Surrogate-model predictions

## low quartz (SiO2), carbon at an oxygen site next to interstitial oxygen
ML-HSE06 results
defect-pair binding energy for C_O(0) + O_i(-1) → C_O–O_i(-1): 3.53 eV

## diamond-cubic Ge in Fd-3m, extra C atom between lattice sites immediately neighbouring one Si atom in place of a host Ge atom
ML-HSE06 results
charge-conserving binding energy for Si_Ge(0) + C_i(+1) → Si_Ge–C_i(+1): 0.39 eV

## zinc-blende GaAs, C on Ga's site next to Zr on Ga's site
ML-estimated HSE06 results
binding energy for all-neutral constituents: 0.76 eV

## hexagonal La2O3 in P-3m1, empty O lattice site adjacent to substitutional Zn on the La site
estimated HSE06 results
binding energy (positive if they attract) (Zn_La(-3) + v_O(0) → Zn_La–v_O(-3)): 0.67 eV

## monoclinic Ga2O3, Hf on Ga's site next to W on Ga's site
ML-estimated HSE06 results
binding energy, neutral complex from neutral partners: 0.07 eV

## wurtzite GaN, nearest-neighbor pair of a nitrogen atom at an interstitial site and substitutional cadmium on the gallium sublattice
estimated HSE06 results
energy released by the reaction Cd_Ga(0) + N_i(+1) → Cd_Ga–N_i(+1): 1.33 eV

## α-Al2O3, Br on O's site next to N on O's site
surrogate HSE06 results
binding energy with pair and constituents neutral: 5.58 eV

## bulk 2H-MoS2, nearest-neighbour configuration of F at an interstitial site and the Cl-on-S substitution
ML-predicted HSE06 results
charge-neutral pair binding energy: 1.62 eV